Surrogate-model predictions

| Formula | Space group | System | Method | Pair binding energy for In(Hf)⁻¹ + La(Hf)⁻¹ -> (In(Hf)–La(Hf))⁻² (energy released on pairing) [eV] |
|---|---|---|---|---|
| monoclinic HfO2 | P21/c | In on Hf's site next to La on Hf's site | ML-estimated DFT-HSE06 | -0.06 |